# Estimates from a network trained on simulations for materials that may not exist

Calculations on orthorhombic Ni₃Si₂ (Fdd2, No. 43) with ML-r2SCAN yield a ΔH_f of -0.44 eV per atom.
Calculations on rhombohedral ordered KBr₀.₅Cl₀.₅ (R3̄m, No. 166) with ML-r2SCAN+rVV10 yield a predicted E_gap of 5.17 eV.
With ML-r2SCAN+rVV10 with HSE06 band edges, we obtain for Cu(Hg) in cubic Gd₂Zn₉Ag₂Hg₃S₁₆ (P4̄3m, No. 215) (remark: further charges may be stable) a transition level ε(1−/0) measured from the VBM of 0.80 eV.
Calculations on trigonal ordered Mg₀.₂Zn₀.₈S (P3m1, No. 156) with ML-r2SCAN yield an electronic dielectric constant of 5.03.
Calculations on monoclinic VCO₄ (P2/m, No. 10) with ML-r2SCAN+U yield a G of 44.6 GPa.
Calculations on Nd₂O₂S(0001) covered by NaLuS₂(0001) with ML-r2SCAN+rVV10 with HSE06 band edges (remark: 4f levels left out) yield a band offset VBM(NaLuS₂) − VBM(Nd₂O₂S) of 1.25 eV.
With ML-HSE06, we obtain for cubic Cs₂TeCl₆ (Fm3̄m, No. 225) a predicted E_gap of 3.38 eV.
Calculations on orthorhombic Zr₄PtGa₃ (Pmm2, No. 25) with ML-r2SCAN yield a bulk modulus of 131 GPa.
Calculations on amorphous silicon-nitrogen-hydrogen (76 at.% Si, 8 at.% N and 16 at.% H, 2.388 g/cm3) with ML-r2SCAN+rVV10 (remark: a learned potential made the glass) yield a Young's modulus E of 113 GPa.
With ML-r2SCAN+U, we obtain for Cr8Hf7ZrF48 (I4/mmm) a conduction-band effective mass of 8.3 m_e.
With ML-r2SCAN, we obtain for hexagonal Ni₂BiSe₂ (P6₃/mmc, No. 194) a room-temperature resistivity of 37.6 uOhm cm.
Calculations on rhombohedral Ta₄BiAsC (R3̄m, No. 166) with ML-r2SCAN yield a bulk modulus of 125 GPa.
Calculations on tetragonal GdCu₂AlCr₈O₁₆ (P4̄m2, No. 115) with ML-r2SCAN yield a ΔH_f of -2.39 eV per atom.
With ML-HSE06 + SOC, we obtain for the junction between Cd₀.₈₁₂₅Zn₀.₁₈₇₅Se and In₀.₉₃₇₅Al₀.₀₆₂₅As₀.₂₅P₀.₇₅, strained to GaSb (001) (remark: this method failed a lab check) a band offset CBM(In₀.₉₃₇₅Al₀.₀₆₂₅As₀.₂₅P₀.₇₅) − CBM(Zn₀.₁₈₇₅Cd₀.₈₁₂₅Se) of 0.05 eV.
Calculations on orthorhombic Co₃Pt₅ (Cmmm, No. 65) with ML-r2SCAN yield a Drude plasma frequency of 5.50 eV.
With ML-PBEsol, we obtain for tetragonal PrAg₂As₂ (I4/mmm, No. 139) a G of 24.7 GPa.